Rough figures, taken from calculations and perturbed at random.

Here the work of separation for I4₁/a strontium molybdate (112)/Fm3̄m tin telluride (111) is given by approximate r²SCAN+rVV10 as 0.09 J/m².
As for the N–N complex (NO–NO) in rhombohedral perovskite LaAlO₃, the metastable transition level below conduction band (-1/-2) with approximate HSE06 comes out at about 2.8 eV.
The binding energy (positive if they attract) (Fermi level at the valence band's top) for Ga on Sn's site next to Zn on Sn's site in rutile SnO2 (P42/mnm) (remark: the host may rearrange around Ga_Sn–Zn_Sn(0); the host may rearrange around Zn_Sn(+2)), according to approximate HSE06, is 0.37 eV.
Checked the approximate HSE06 binding energy (positive if they attract) (between neutral defects) for a selenium–tungsten divacancy (VSe–VW) in 2H-WSe₂ and got 2.31 eV.
Approximate r2SCAN | N on O's site next to Zn on In's site in bixbyite In2O3 (Ia-3) | transition level above valence band (+4/+3) | about 0.16 eV
The table lists the approximate r²SCAN+rVV10 with HSE06 band edges conduction offset (film less substrate) for a C2/m HgCdO₂(100)/F4̄3m beryllium sulfide (110) heterostructure as about -2.6 eV.
